## glassy Si0.2B0.44C0.36 (2.609 g/cm3)
ML-r2SCAN+rVV10 results
remark: a learned potential made the glass
E: 292 GPa

## fcc Mg, dilute limit of V doping
ML-DFT-r2SCAN results
solution energy relative to the elemental solute: 0.93 eV

## MoURbCsO7 [Pbcn]
ML-DFT-r2SCAN results
m_e*: 28 m₀

## MnMoO2 [C2], Mn migration by the interstitial mechanism, charge: 1, path: the easiest
ML-r2SCAN on a learned potential's paths results
diffusion barrier: 0.94 eV

## NiGe on AlN(0001)
ML-DFT-r2SCAN results
interface energy E_int: 2.17 J/m2

## Ru(10-10)/SmRh(110) interface
ML-r2SCAN+rVV10 results
remark: this method failed a lab check
work of separation per unit area: 3.76 J/m2

## Ba2GaGeP [P21/m]
ML-r2SCAN+rVV10 results
predicted bandgap: 0.07 eV

## Cu4Ge6B6Mo [Immm]
ML-DFT-r2SCAN results
intraband plasma frequency: 3.26 eV

## ZnCu6Pt [P4/nmm]
ML-DFT-r2SCAN results
ΔH_f: -0.13 eV atom⁻¹

## Mn3PtO4(OH)8 [P-1]
ML-DFT-HSE06 results
predicted bandgap: 2.47 eV

## Ta4Zr2PdS12 bilayer
ML-r2SCAN+rVV10 results
remark: this method failed a lab check
separation energy per unit area: 0.342 J/m2

## NiAl(110)/LiCl(001) (rock salt structure) stack
ML-r2SCAN+rVV10 with HSE06 band edges results
E_c − E_F at the interface: 4.51 eV